Estimates, from a fitted model

# ML-estimated energy gap [eV]; ML-estimated Debye temperature Θ_D [K]; ML-estimated low-frequency dielectric constant; ML-estimated incompressibility [gigapascals]; ML-estimated average volume per atom [Å³]
Sr3Pd2O5F2I2 | 1.3 244 9.6 60 18.4
YO0.28S1.12H0.2 (Fm-3m, no. 225) | 2.9 341 16.1 84 19.4
Mg0.96Cu2SiHg0.04S4 | 3.1 343 8.0 87 18.9
Na0.1Ag0.9AlSe2 | 2.6 206 8.5 54 24
Li3GaP2 | 2.2 503 12.4 48.7 16.4
AlBi25O39 | 3.1 233 43.0 63 16.2
MgGa2Ge0.4Sn0.6Se6 | 2.3 220 10.3 35.9 26
Mg0.4Ni0.6O | 4.1 695 10.6 176 9.2
La3MoS6Br3 | 2.1 225 15.0 44.0 25
Rb2In3CuSe6 | 1.6 174 9.7 27.1 30
EuNaAsSe4 | 1.4 169 14.6 28.5 27
SmCd3Sb3 | 0.20 190 25.6 45.9 29
PbSe0.9O0.1 | 0.30 165 261 52 28
Al3O20P6Tl | 6.5 527 7.2 61 12.4
Eu3As1.88P0.12S8 | 1.7 233 13.3 42.8 24
Ga2SnPbSe6 | 1.7 181 18.6 30.9 27
Li0.9Na0.1Bi3Cl2O4 | 3.3 217 30.3 49.4 17.9
LiCa2TaGeO7 | 4.8 460 19.4 109 12.2
Sr0.4Ca0.6GeN2 | 3.4 469 15.1 119 13.9
Sr3V2Ag2Ge3O15 | 2.5 370 12.5 85 13.7
Bi2S0.75Se2.25 | 0.43 181 92 41.6 28
Sr3LaHoS6 | 2.8 277 16.4 58 26
KGaSnS4 | 2.8 206 8.5 20.3 27
Ba0.012Pb0.388Ca0.3Sr0.3MoO4 | 3.5 314 13.8 73 14.3